# Machine-learning estimates for materials that may not exist (not calculations)

[ML-DFT (r2SCAN)] Ga2Zn2LaCa2 (space group #166), neutral point defect V_Zn, Zn-rich limit: defect formation energy = 1.11 eV
[ML-DFT (r2SCAN)] GaGe4N3 (space group #194), neutral point defect V_N, N-rich limit: defect formation energy = 1.82 eV
[ML-DFT (r2SCAN)] La3IrGa3 (space group C2/m), neutral Ga vacancy, Ga-rich: defect formation energy = 1.58 eV
[ML-DFT (r2SCAN)] Pt4In9V6Sr6Ba5 (space group #129), neutral point defect v_In, In-rich limit: defect formation energy = 1.73 eV
[ML-DFT (r2SCAN)] Lu5Sn3O (space group I4/mcm), neutral O vacancy, O-rich: defect formation energy = 6.37 eV
[ML-DFT (r2SCAN)] AuRhBa6 (space group #163), neutral point defect V_Rh, Rh-rich limit: defect formation energy = 0.79 eV
[ML-DFT (r2SCAN)] Zr6ScC (space group #15), neutral point defect V_Sc, Sc-rich limit: defect formation energy = 2.76 eV
[ML-r²SCAN+rVV10] C13H20N2O5 (space group #15), neutral point defect V_O, O-rich limit: defect formation energy = 2.92 eV
[ML-DFT (r2SCAN)] La2O2Te (space group #139), neutral point defect V_Te, Te-rich limit: defect formation energy = 4.47 eV
[ML-r²SCANh] MoInO4 (space group #13), neutral point defect V_O, O-rich limit: defect formation energy = 4.22 eV
[ML-DFT (r2SCAN)] CaAs2O6 (space group #62), neutral point defect V_As, As-rich limit: defect formation energy = 9.55 eV
[ML-DFT (r2SCAN)] Zn4V2O9 (space group P21), neutral V vacancy, V-rich: defect formation energy = 11.98 eV
[ML-r²SCAN+rVV10] MoTaRbSe4 (space group #25), neutral point defect V_Se, Se-rich limit: defect formation energy = 3.31 eV
[ML-r²SCAN+U] Ni16Si15CO48 (space group #1), neutral point defect V_O, O-rich limit: defect formation energy = 4.24 eV
[ML-DFT (r2SCAN)] RaSb2B4O12 (space group #15), neutral point defect V_B, B-rich limit: defect formation energy = 9.24 eV
[ML-DFT (r2SCAN)] GaFe14Si (space group #123), neutral point defect V_Si, Si-rich limit: defect formation energy = 2.69 eV
[ML-DFT (r2SCAN)] ZrSi2N4 (space group #164), neutral point defect V_N, N-rich limit: defect formation energy = 3.56 eV
[ML-DFT (r2SCAN)] Zn23Y6P (space group #225), neutral point defect V_Y, Y-rich limit: defect formation energy = 3.25 eV
[ML-DFT (r2SCAN)] CuSm2LiO2Se2 (space group #115), neutral point defect V_Li, Li-rich limit: defect formation energy = 2.17 eV
[ML-DFT (r2SCAN)] Hf3Te (space group #82), neutral point defect V_Te, Te-rich limit: defect formation energy = 3.63 eV
[ML-DFT (r2SCAN)] HfGe2N4 (space group #62), neutral point defect V_N, N-rich limit: defect formation energy = 2.18 eV
[ML-DFT (r2SCAN)] Fe2NbB (space group #63), neutral point defect V_B, B-rich limit: defect formation energy = 2.42 eV
[ML-DFT (r2SCAN)] Ti2Ca2SrO7 (space group #36), neutral point defect V_O, O-rich limit: defect formation energy = 5.31 eV
[ML-DFT (r2SCAN)] Bi3SnRh4Co4Mn4 (space group #99), neutral point defect V_Co, Co-rich limit: defect formation energy = 0.08 eV
[ML-DFT (r2SCAN)] Al3Cu2Ba2 (space group #12), neutral point defect V_Ba, Ba-rich limit: defect formation energy = 1.69 eV
[ML-r²SCAN+rVV10] In4CaAs4S (space group #160), neutral point defect V_S, S-rich limit: defect formation energy = 3.87 eV
[ML-DFT (r2SCAN)] TcNb9Hf2 (space group #25), neutral point defect V_Hf, Hf-rich limit: defect formation energy = 3.28 eV
[ML-DFT (r2SCAN)] Ra2Sr8MgWO15 (space group P-1), neutral Mg vacancy, Mg-rich: defect formation energy = 7.74 eV
[ML-DFT (r2SCAN)] TaAlBa4O8 (space group #65), neutral point defect V_O, O-rich limit: defect formation energy = 6.50 eV
[ML-r²SCAN+rVV10] Na2ZnSnSe4 (space group I-4), neutral Na vacancy, Na-rich: defect formation energy = 2.99 eV
[ML-DFT (r2SCAN)] Sc3GaO6 (space group #148), neutral point defect V_O, O-rich limit: defect formation energy = 6.04 eV
[ML-DFT (r2SCAN)] BaS2O7 (space group #2), neutral point defect V_S, S-rich limit: defect formation energy = 7.15 eV